The numbers that follow are not calculations or measurements: all are machine-learned estimates of what the specified method would give. Some random noise has been added.

For the Se_Si substitutional defect at the Si(001) face beneath a layer of Rh2Ge (remark: an idealized interface), the energy of segregation (dopant at the optimal interface site minus dopant in the semiconductor) at the surrogate r2SCAN level of theory is about -1.96 eV.
Density functional theory with surrogate HSE06 puts the defect binding energy (pair and separate parts all uncharged, positive means bound) for interstitial Fe in the first coordination shell of substitutional Na on the Si site in Si at 2.40 eV.
Within the surrogate r2SCAN approximation, the segregation energy per dopant atom for the Lu3Si5/Si(111) heterointerface hosting one Na atom in an interstitial position (remark: an idealized interface) takes the value 0.0 eV.
In the case of B on the Ge sublattice with one W atom in place of a host Ge atom as its nearest neighbour in germanium, the pair stabilization energy (energy saved by combining two neutral defects into a neutral complex) from surrogate HSE06 is about 0.45 eV.
System: a single Zn atom replacing Si and the O_i defect on neighbouring sites in α-quartz SiO2; functional: surrogate HSE06; pair binding strength (energy by which the neutral pair lies below its separate neutral constituents): 2.4 eV.
In surrogate HSE06, the neutral complex binding energy associated with one Cr atom in an interstitial position with Ni occupying one Ge site as its nearest neighbour in SiGe, ordered as zinc blende (the real alloy is random) is 2.1 eV.
The surrogate r2SCAN relaxed separation work for Fe2P-type Pd2Si(11-21) covered first with Zr at 0.36 monolayer coverage and then with Pt(001) (remark: not checked against measurements) is 2.9 J/m2.
As for the B interstitial directly beside Bi on the Ge sublattice in Ge (Fd-3m), the defect binding energy (pair and separate parts all uncharged, positive means bound) with surrogate HSE06 comes out at 0.5 eV.
Checked the surrogate r2SCAN segregation energy per atom (most stable interface position minus a position inside the semiconductor) for As at a site normally held by Si at the interface of TaCr2 on Si(111) (remark: an idealized interface) and got -0.8 eV.
Within the surrogate HSE06 approximation, the cluster binding energy (isolated neutral vacancy and dopants minus the neutral cluster) for a monovacancy with one Se and three Ge substituted in its first shell in silicon takes the value about 4.3 eV.
Checked the surrogate HSE06 binding energy (separated minus paired, all defects neutral) for the first-neighbour pair formed by W at a site normally held by Ga and a single Zn interstitial in zinc-blende GaSb and got 1.0 eV.
Within surrogate HSE06, the neutral-pair binding energy for Ca occupying one Si site as a nearest neighbour of an interstitial Zn atom in SiGe comes to 2.7 eV.
The surrogate r2SCAN prediction for the segregation energy (minimum dopant energy over interface sites minus its energy within the semiconductor) of the O_i defect at the plane of contact between Ti3Cu4 and Si(110) (remark: an idealized interface) is -1.7 eV.
